Estimated by a model fitted to DFT

bcc K (110) on a tetragonal Sn (101) substrate was studied in ML-estimated r2SCAN+rVV10, where its interfacial work of separation equals 0.9 J m⁻².
cubic ScPt (111) on a triclinic In4Sn3O12 (001) substrate was studied in ML-estimated r2SCAN+rVV10 (remark: this method failed a lab check: work of separation), where its interfacial work of separation equals 3.5 J m⁻².
Within ML-estimated r2SCAN+rVV10, CuAu(101) on LaPO4(001) (monazite structure) (remark: this method failed a lab check: a work of adhesion's change between two substrates) is found to have an interfacial work of separation of 0.7 J m⁻².
Pm-3m NiAl(111) on Fm-3m Au(111) was studied in ML-estimated r2SCAN+rVV10, where its interfacial work of separation equals 2.9 J m⁻².
Pnma TiSi(001) on R-3m RbLuS2(10-14) was studied in ML-estimated r2SCAN+rVV10 (remark: this method failed a lab check: work of separation), where its interfacial work of separation equals 0.7 J m⁻².
Within ML-estimated r2SCAN+rVV10, α-Al (110) on a monoclinic GdNbO4 (110) substrate (remark: this method failed a lab check: work of separation) is found to have an interfacial work of separation of 0.9 J m⁻².
CsCl-type TmTl (111) on an orthorhombic ZrGe2 (010) substrate was studied in ML-estimated r2SCAN+rVV10, where its interfacial work of separation equals 2.4 J m⁻².
Within ML-estimated r2SCAN+rVV10, cubic AuZn (111) on a cubic AlSb (111)B substrate (remark: this method failed a lab check: work of separation) is found to have an interfacial work of separation of 1.8 J m⁻².
Within ML-estimated r2SCAN+rVV10, trigonal ThCu2P2 (0001) on an orthorhombic Ag2BaSnS4 (010) substrate is found to have an interfacial work of separation of 0.6 J m⁻².
cubic Mo3Ge (100) on an orthorhombic V3B4 (110) substrate was studied in ML-estimated r2SCAN+rVV10, where its interfacial work of separation equals 4.2 J m⁻².
Within ML-estimated r2SCAN+rVV10, Fe (110)/NaTaO3 (120) (remark: this method failed a lab check: a work of adhesion's change between two substrates) is found to have an interfacial work of separation of 1.1 J m⁻².
cubic YH2 (111) on a hexagonal SrIn2P2 (0001) substrate was studied in ML-estimated r2SCAN+rVV10 (remark: this method failed a lab check: work of separation), where its interfacial work of separation equals 1.6 J m⁻².
Within ML-estimated r2SCAN+rVV10, orthorhombic Co2Si (101) on a cubic MgPd (110) substrate is found to have an interfacial work of separation of 3 J m⁻².
Within ML-estimated r2SCAN+rVV10, cubic TiIr3 (100) on a cubic CoAl (110) substrate is found to have an interfacial work of separation of 5.2 J m⁻².
B2 YAg (111) on a perovskite Ti3AlN (111) substrate was studied in ML-estimated r2SCAN+rVV10, where its interfacial work of separation equals 2.7 J m⁻².
cubic LaPt2 (110) on a perovskite KTaO3 (110) substrate was studied in ML-estimated r2SCAN+rVV10 (remark: this method failed a lab check: work of separation), where its interfacial work of separation equals 1.6 J m⁻².
Pm-3m NiAl(110) on I4/mmm Sr4As2O(001) was studied in ML-estimated r2SCAN+rVV10 (remark: this method failed a lab check: work of separation), where its interfacial work of separation equals 1 J m⁻².
P63/mmc Ti(0001) on I41/amd GdVO4(110) was studied in ML-estimated r2SCAN+rVV10 (remark: this method failed a lab check: work of separation), where its interfacial work of separation equals 2.9 J m⁻².
Within ML-estimated r2SCAN+rVV10, fluorite-type PtIn2 (111) on a tetragonal BaS3 (101) substrate (remark: this method failed a lab check: work of separation) is found to have an interfacial work of separation of 0.8 J m⁻².
Within ML-estimated r2SCAN+rVV10, Pbcn Mo2C(101) on P3121 IrGe4(0001) is found to have an interfacial work of separation of 3.4 J m⁻².
tetragonal Ta2Se (001) on an orthorhombic Ag2GeS3 (110) substrate was studied in ML-estimated r2SCAN+rVV10 (remark: this method failed a lab check: work of separation), where its interfacial work of separation equals 0.4 J m⁻².
Within ML-estimated r2SCAN+rVV10, Cmcm ScGe(001) on I41/a HfGeO4(001) (remark: this method failed a lab check: work of separation) is found to have an interfacial work of separation of 1.9 J m⁻².
Within ML-estimated r2SCAN+rVV10, Mo (110)/TiC (001) (remark: this method has passed no lab check, and failed one on pairs that react) is found to have an interfacial work of separation of 3.9 J m⁻².
TiN (001)/corundum-structured In2O3 (11−20) was studied in ML-estimated r2SCAN+rVV10 (remark: this method failed a lab check: a work of adhesion's change between two substrates), where its interfacial work of separation equals 1.9 J m⁻².
chalcopyrite CuInTe2 (001) on a defect chalcopyrite ZnIn2Te4 (100) substrate was studied in ML-estimated r2SCAN+rVV10, where its interfacial work of separation equals 1.3 J m⁻².
Within ML-estimated r2SCAN+rVV10, D88 Ti5Si3 (10-10) on a B27-TiB (001) substrate is found to have an interfacial work of separation of 4.8 J m⁻².
cubic NbN (100) on a defect chalcopyrite ZnAl2Se4 (100) substrate was studied in ML-estimated r2SCAN+rVV10 (remark: this method failed a lab check: work of separation), where its interfacial work of separation equals 0.6 J m⁻².
bcc Nb (110) on an orthorhombic Ag2SeO4 (011) substrate was studied in ML-estimated r2SCAN+rVV10 (remark: this method failed a lab check: work of separation), where its interfacial work of separation equals 4.4 J m⁻².
Within ML-estimated r2SCAN+rVV10, rhombohedral PdCoO2 (01-12) on a tetragonal Sn (110) substrate is found to have an interfacial work of separation of 1.6 J m⁻².
Within ML-estimated r2SCAN+rVV10, P4/mmm MnPt(110) on Fd-3m ZrW2(110) is found to have an interfacial work of separation of 4.4 J m⁻².
Within ML-estimated r2SCAN+rVV10, tetragonal Zr5Te4 (100) on an orthorhombic ScAlN2 (010) [wurtzite (10-10)] substrate (remark: this method failed a lab check: work of separation) is found to have an interfacial work of separation of 0.7 J m⁻².
Within ML-estimated r2SCAN+rVV10, orthorhombic HfGeTe4 (010) on an orthorhombic Sr2PdO3 (001) substrate is found to have an interfacial work of separation of 0.3 J m⁻².